These calculated values have been blurred a little, so none is exact

approximate HSE predicts that a N dopant on a C site complexed with a S dopant on a C site in 4H-carborundum [P6_3mc, hexagonal] has a (0/+) CTL below the CBM of 0.13 eV.
approximate HSE predicts that an interstitial F atom complexed with an interstitial H atom in indium gallium zinc oxide (InGaZnO4) [P2/m, monoclinic] (an ordered alloy) has a (0/+) CTL below the CBM of 1.97 eV.
approximate HSE gives an Al dopant on a Ga site complexed with a Be dopant on a Ga site in wurtzite gallium(III) nitride [P6_3mc, hexagonal] a (-/0) CTL below the CBM of 2.77 eV.
approximate HSE predicts that F on O's site next to a vacancy of O in cubic Y2O3 [Ia-3] has a (+/2+) CTL below the CBM of 1.57 eV.